Q: What does ML-r2SCAN+rVV10 with HSE06 band edges give for a HfS2 (0001) (P-3m1)/Sb2Te3 (0001) (R-3m) junction?
A: The valence offset (film less substrate) is -1.64 eV.

Task: estimate the ML-r2SCAN+U result for Sr3CoRu2O9 (P-3m1) (remark: without LO-TO splitting).
Answer: top optical phonon 770 cm⁻¹

Task: estimate the ML-r2SCAN with HSE06's shift result for non-crystalline Ge11Sb38Se51 (at.%) (remark: a learned potential made the glass; this method failed a lab check).
Answer: estimated Tauc gap 0.96 eV

Task: estimate the ML-HSE06 + spin-orbit coupling result for In0.4375Ga0.5625As/In0.3125Al0.625Ga0.0625As0.375Sb0.625 on GaAs(110) (remark: this method failed a lab check).
Answer: electron barrier from the first layer into the second 0.25 eV